# Surrogate-model predictions (not calculations)

At the ML-r2SCAN+rVV10 level, melt-quenched amorphous TaSiHfOx (Ta:Si:Hf = 53:33:14) (remark: a learned potential made the glass) shows a formation energy relative to the pure elements of -3.08 eV atom⁻¹.

According to ML-DFT (r2SCAN), a-SiO₂/(V,Zr)O_x/a-HfO₂ (V:Zr = 50:50 in the interlayer) (remark: a learned potential made the glass; this method failed a lab check; the HfO2 is largely crystalline) has a threshold voltage shift ΔV_th of -0.164 V.

According to ML-r2SCAN+U+rVV10, a (001) slab of (VO)₂(SeO₄)₂·H₂O (P-1) has a VBM depth below vacuum of 7.31 eV.

According to ML-r2SCAN+rVV10, PdPtTe3 (P21/m) has a bulk modulus K of 63 GPa.

According to ML-DFT (r2SCAN), a (100) slab of SnHfBa₂O₆ (Fm-3m) has a VBM depth below vacuum of 4.58 eV.

According to ML-hybrid DFT (HSE06), Nb₂Ti₃La₂I₂O₁₃ (I4/m) has a predicted band gap of 1.97 eV.

At the ML-hybrid DFT (HSE06) level, MoNi₃O₆ (R-3c) shows a high-frequency dielectric constant ε_∞ of 5.63.

According to ML-hybrid DFT (HSE06), a (221) slab of Al₃NdPb₂O₈ (Pn-3m) (from the bulk band edges) (remark: 4f levels left out) has a VBM depth below vacuum of 6.58 eV.